Surrogate-model predictions

estimated r²SCAN+rVV10 gives the Gd₂BiO₂(001)/Ge(110) interface (remark: this method failed a lab check: work of separation) a work of separation of 2.33 J/m².

estimated r²SCAN+rVV10 gives the InGaSb₂(001) [zincblende (100)]/AgGaSe₂(101) interface a work of separation of 0.64 J/m².

estimated r²SCAN+rVV10 predicts that the Sb₂Se₃(101)/SrTiO₃(110) interface has a work of separation of 0.51 J/m².

estimated r²SCAN+rVV10 gives the TmMg(100)/V₂AlC(101̄0) interface a work of separation of 2.46 J/m².

estimated r²SCAN+rVV10 predicts that the Tm(101̄0)/Ru₂Si(010) interface has a work of separation of 3.99 J/m².

estimated r²SCAN+rVV10 predicts that the ZrTe₂(0001)/Mo₃Te₄(011̄2) interface has a work of separation of 0.21 J/m².

estimated r²SCAN+rVV10 gives Ca(001) in contact with rock salt-type TaC(110) (remark: this method has passed no lab check, and failed one on pairs that react) a work of separation of 3.08 J/m².

estimated r²SCAN+rVV10 gives the LaBr₃(101̄0)/SiC₂N₄(111) interface a work of separation of 0.65 J/m².

estimated r²SCAN+rVV10 gives Cmcm ScGe(010) on P-4m2 HgCdTe2(100) [zincblende (110)] (remark: this method failed a lab check: work of separation) a work of separation of 1.16 J/m².

estimated r²SCAN+rVV10 predicts that the IrO₂(110)/LaCd(100) interface has a work of separation of 4.93 J/m².

estimated r²SCAN+rVV10 gives the rhombohedral Al₂O₃(011̄2)/Ar(110) interface a work of separation of 0.16 J/m².

estimated r²SCAN+rVV10 gives Fm-3m Co(110) on Fm-3m Co2MnSi(111) a work of separation of 5.13 J/m².